Surrogate-model predictions

ML-estimated r2SCAN+rVV10 run on Cu(110) (Fm-3m)/Ni2B(211) (I4/mcm) finished: ideal work of separation (W_sep) = 3.57 J/m^2
ML-estimated r2SCAN+rVV10 run on Os(10-11) (P6_3/mmc)/YIr2(111) (Fd-3m) finished: ideal work of separation (W_sep) = 4.55 J/m^2